Estimates, from a fitted model

For each compound: ML-estimated volume per atom [Å³]; ML-estimated melting temperature T_m [kelvin]; ML-estimated ΔH_f [eV/atom]; ML-estimated Debye temperature [K]; ML-estimated bulk modulus K [GPa]
CeB5ClO11: 12.8 1040 -2.56 451 56
Nd6MoO12: 14.9 2189 -3.42 393 130
NdY9Nb4Te2O29: 13.2 1977 -3.26 443 130
Rb2Mo2PbO8: 17.9 1141 -2.02 216 32
Sc3Ir: 20 1672 -0.68 240 100
K2PtBr4F2O8: 17.2 563 -0.71 194 24
CuGa0.9In0.1S2: 19.0 1433 -0.73 340 90
HBiSe2S6: 23 532 -0.09 172 18
SiNi3Cl2O4: 13.6 1524 -1.73 405 72
Li2Sn2Ag3F3O6: 12.5 1029 -1.62 294 80
CoRe3: 13.7 2382 -0.06 391 330
ScY3Au5: 22 1596 -0.84 192 100
K3V2BiO8: 16.6 1186 -2.22 283 40
rhombohedral Gd2SnH2 (R-3m, No. 166): 18.5 1516 -0.77 286 67
Ba2Li2AlP3O12: 12.6 1441 -3.05 443 68
PtIn3: 22 935 -0.41 213 90
Sr5Cu2N4: 21 1378 -0.65 309 66
B0.95Ge0.05: 7.8 1948 -0.06 1111 190
Ba3GeH12Se2O17: 11.7 800 -1.57 304 36
AgRhC2: 12.7 1335 0.32 330 130
Ru4S12Tb: 16.9 1394 -0.78 398 120
Fe3Ga2: 13.3 1233 -0.16 358 120
orthorhombic CaV2(TaO5)2 (Fdd2, No. 43): 12.6 1783 -2.96 437 110
Ti3H12GaN: 7.7 744 -0.26 487 59
BOs2: 11.4 2394 -0.10 425 410
YSeAl: 22 1771 -1.38 318 71
CoCuO4: 10.7 871 -0.72 396 63
PrSn4Rh: 24 1261 -0.64 238 80
monoclinic K2Li2Eu4Ru2O13 (C2/c, No. 15): 13.1 1508 -2.45 356 100
C5H9Cl4Zn1.94Cu0.06CsO2: 15.2 488 -0.68 207 11
Ba2LuAsO6: 13.9 2163 -3.00 456 150
C2O2P2Sr: 16.7 950 -1.18 292 35